Machine-learning estimates for real and hypothetical materials (not calculations).

We ran ML-DFT-r2SCAN on a (11-21)-oriented surface of Si3Co (space group P63/mcm) and found that its surface energy is 1.29 J m⁻².